About these data: all values are estimated by a machine-learned model of the named method and are neither calculated nor measured. Some random noise has been added.

The estimated r2SCAN+rVV10 prediction for the interfacial work of separation (both surfaces relaxed, impurity retained by the one that binds it more strongly) of the Pd(001)/corundum-structured Al2O3(11-20) interface with S at a coverage of 3/4 ML (remark: this method failed a lab check: a work of adhesion's change between two substrates) is about 0.39 J m⁻².
Estimated binding energy (positive if they attract) (between neutral defects) for interstitial Ta next to interstitial Zn in hexagonal La2O3 (P-3m1) (estimated HSE): 0.68 eV.
The value we adopt for the estimated HSE binding energy Eb for neutral pair from neutral constituents (energy released on pairing) of the sulfur–gold complex (S_{i}–Au_{Sn}) in α-tin(II) oxide is 0.6 eV.
The predicted Eb for neutral pair from neutral constituents (energy released on pairing) for Ba on Si's site next to Sr on Si's site in diamond cubic Si (Fd-3m), using estimated HSE, is 2.3 eV.
For the interface between Sn(100) and SnO2(101) containing 6.4 atoms/nm² of Cr (remark: not checked against measurements), the estimated r²SCAN work of separation is 0.61 J m⁻².
As for a defect pair of a Cu dopant on a Zn site and a Sb dopant on an O site (Cu<sub>Zn</sub>–Sb<sub>O</sub>) in wurtzite ZnO, the E<sub>b</sub> (neutral pair from neutral constituents, isolated defects minus complex) with estimated HSE comes out at 2.06 eV.
Property: pairing energy (positive = bound) for neutral defects; system: As on Si's site next to Re on Si's site in zinc-blende SiGe (F-43m, an ordered alloy); estimated HSE value: 1.8 eV.
The short answer is that the estimated r²SCAN segregation energy for Bi at a site normally held by Ge placed at the a-Al2Si2O7-on-Ge(001) interface (remark: an idealized interface; a learned potential made the glass) is -1.5 eV.
Checked the estimated HSE binding energy for neutral defects (positive = bound) for Na on Ge's site next to Se on O's site in alpha-quartz GeO2 (P3121) and got 3.6 eV.
At the estimated r²SCAN level, the segregation energy (negative when the best interface site is more stable than a site inside the semiconductor) for Zn at an interstitial site at the buried interface of a-Ga0.7La0.3O1.5-covered Si(001) (remark: an idealized interface; a learned potential made the glass) is -2.7 eV.
If estimated r²SCAN is used for In(101) deposited over B at an areal density of 4.2 nm^-2 on SrO(001) (remark: not checked against measurements), the resulting relaxed film-substrate work of separation is 0.8 J m⁻².
For the segregation energy (energy change on moving the dopant from inside the semiconductor to its most stable interface site) for an interface between TiSi2 and SiGe(110) containing one B atom in an interstitial position (remark: an idealized interface), the estimated r²SCAN value is about -4.1 eV.
Turning to a vacancy of Sn next to Re on Sn's site in rutile SnO2 (P42/mnm), the estimated HSE binding energy (neutral defects, > 0 is attractive) amounts to 3.5 eV.
The estimated HSE data give the pairing energy (positive means attraction) for neutral defects for H replacing O paired with a Hf self-interstitial (H_O–Hf_i) in monoclinic ordered Hf0.5Zr0.5O2 (Pc, #7, alloy in an ordered configuration) as 1.0 eV.
For the complex formed by silicon-site platinum and germanium-site tungsten in zinc-blende Si0.5Ge0.5 (an ordered alloy), the E_bind (energy released on pairing) for neutral pair from neutral constituents at the estimated HSE level of theory is 1.3 eV.
